## SnTa2O6 [No. 162]
ML-DFT (r2SCAN) results
static permittivity: 59.2

## BeSiAsP [Cc]
ML-r2SCAN and r2SCAN+rVV10 results
static permittivity: 10.3

## LaPtNbO6 [C2]
ML-DFT (r2SCAN) results
static permittivity: 20.4

## Cd6Ga3As2PN12 [No. 2]
ML-DFT (r2SCAN) results
static permittivity: 12.4

## Ra2P2S6 [No. 15]
ML-r2SCAN and r2SCAN+rVV10 results
static permittivity: 8.0

## MgAl2GeAs4 [No. 121]
ML-r2SCAN and r2SCAN+rVV10 results
static permittivity: 11.2

## Ba2HoNpO6 [Fm-3m]
ML-r2SCAN and HSE06 results
static permittivity: 25.7

## Ca4PdO6 [R-3c]
ML-DFT (r2SCAN) results
static permittivity: 15.8

## Sr3W2O10 [No. 1]
ML-r2SCAN+U and HSE06 results
static permittivity: 13.2

## Mg2GeSiN4 [No. 31]
ML-r2SCANh results
static permittivity: 8.1

## Li6Mo2Te3Se4 [No. 1]
ML-r2SCAN and r2SCAN+rVV10 results
static permittivity: 10.6

## NaCuZrS3 [No. 63]
ML-r2SCAN and r2SCAN+rVV10 results
static permittivity: 45.9

## K3SnIrCl8 [No. 31]
ML-r2SCAN and r2SCAN+rVV10 results
static permittivity: 6.15

## CaCoH5 [No. 14]
ML-DFT (r2SCAN) results
static permittivity: 11.2

## sodium metaplumbate [No. 15]
ML-DFT (r2SCAN) results
static permittivity: 12.7

## barium carbonate [No. 11]
ML-hybrid DFT (HSE06) results
static permittivity: 9.0

## Au2HfO5 [No. 212]
ML-DFT (r2SCAN) results
static permittivity: 10.5

## Na2IrGeSe4 [C2]
ML-DFT (r2SCAN) results
static permittivity: 13.0

## ZnLa2O4 [P42/mbc]
ML-hybrid DFT (HSE06) results
static permittivity: 24.1

## sodium manganese(III) oxide [No. 141]
ML-r2SCAN+U and HSE06 results
static permittivity: 10.6

## Ca2HgZnS4 [No. 121]
ML-DFT (r2SCAN) results
static permittivity: 10.4

## RbZn(SO4)F [No. 2]
ML-r2SCAN+U and HSE06 results
static permittivity: 6.06

## C4H7CuNO5 [No. 14]
ML-r2SCAN+rVV10 and HSE06 results
static permittivity: 4.18

## Ag2MgTiSe4 [I-4]
ML-DFT (r2SCAN) results
static permittivity: 10.3